Crystal  Space group  Case  Functional  Remark  Result
In0.25Al0.1875Ga0.5625As0.1875P0.8125/AlAs heterostructure (substrate: GaAs0.25P0.75(110))  -  -  ML-HSE06 with spin–orbit coupling  this method failed a lab check  electron barrier from In0.25Al0.1875Ga0.5625As0.1875P0.8125 into AlAs -0.3 eV
solid solution of nitrogen in copper at a temperature of 400 K  -  -  ML-DFT (r2SCAN)  -  ΔG_seg (bulk → GB) -0.7 eV
MgGeF6  R-3  -  ML-hybrid DFT (HSE06)  -  predicted electronic band gap 8.8 eV
Si/InGaAs (37.5% In) heterostructure (substrate: InP(001))  -  -  ML-HSE06 with spin–orbit coupling  this method failed a lab check  electron barrier from Si into In0.375Ga0.625As 0.2 eV
AlHfIr2  I4/mmm  (112)-oriented surface  an ML model of the study of adsorption in HSE06 (starting from r2SCAN's structures)  -  adsorption energy E_ads of CO calculated with the HSE06 hybrid functional -1.8 eV
MnCu2F6  Pnnm  -  ML-DFT (r2SCAN)  -  conduction-band effective mass 6 m0
In0.375Al0.25Ga0.375As/InAlP (75% In) heterostructure (substrate: InP(110))  -  -  ML-HSE06 with spin–orbit coupling  this method failed a lab check  electron barrier from In0.375Al0.25Ga0.375As into In0.75Al0.25P 0.3 eV
ordered WSe0.5S1.5  P6_3/mmc  -  ML-r2SCAN+rVV10  -  bulk modulus K 56 GPa
TiInSbO6  P312  (11-22)-oriented surface, from the bulk band edges  ML-DFT (r2SCAN)  -  IP 8.0 eV
ZnOsSi  Pnma  -  ML-DFT (r2SCAN)  -  bulk modulus K 212 GPa
Pt7Cu/AlGaAs2(110) Schottky contact  -  -  ML-DFT (r2SCAN)  -  energy per unit interface area -0.6 J/m2
WN/β-Ga2O3(001) Schottky contact  -  -  ML-r2SCAN with HSE06 band edges  this method failed a lab check  barrier height ΦBn 0.3 eV